Properties predicted by machine learning for materials that may not exist:

Formula, Symmetry, Functional, ε(0)
Ag2Al2Te3O, C2, ML-r2SCAN and r2SCAN+rVV10, 10
BaClF5, P-1, ML-PBE0, 8
K3YPu2Te6, "C2/m, monoclinic", ML-r2SCAN and r2SCAN+rVV10, 12
Rb2LaYSe4, "P2/m, monoclinic", ML-r2SCAN and r2SCAN+rVV10, 12
Rb2NbNiS4, "Fddd, orthorhombic", ML-r2SCAN+rVV10 and PBEsol+U, 8
KHfO(AsO4), Pm, ML-r2SCAN, 10
Na3Ca3Al7Zn2Pb3Se20, "Imma, orthorhombic", ML-r2SCAN, 18
PbAmO(BO3), "Pnma, orthorhombic", ML-r2SCAN+U and HSE06, 17
ordered Ca0.8Sr0.2Te, "R-3m, rhombohedral", ML-r2SCAN and r2SCAN+rVV10, 11
Rb8IrRuO8, "C2/m, monoclinic", ML-r2SCAN and HSE06, 9
Ba2Zn7F18, "P-1, triclinic", ML-r2SCAN, 10
CoOF, P2/m, ML-r2SCAN and HSE06, 10
CuF3, C2/m, ML-r2SCAN+U and HSE06, 5.7
Ca2AlTiSi2S9F, "P1, triclinic", ML-r2SCAN, 17
Rb2KInSb2, "Ibam, orthorhombic", ML-r2SCAN and r2SCAN+rVV10, 11
BeGe2O5, "Pbam, orthorhombic", ML-r2SCAN, 10
InAlWO6, "P321, trigonal", ML-r2SCAN and r2SCAN+rVV10, 19
MgGaAlS4, "I-4, tetragonal", ML-r2SCAN and r2SCAN+rVV10, 7
GdV3O6, Pnma, "ML-r2SCAN, with HSE06's ε∞", 16
Mg2V2O7, P21/c, ML-r2SCAN+U and HSE06, 8
Zr2TcGe2O10, "P2_1/m, monoclinic", ML-r2SCAN0, 16
Cu2ZnSnSeS3, "P1, triclinic", ML-HSE06+D3, 10
Ga2TiO5, "Cmcm, orthorhombic", ML-r2SCAN, 25
NaNO, "P2_1/c, monoclinic", ML-r2SCAN0, 5.3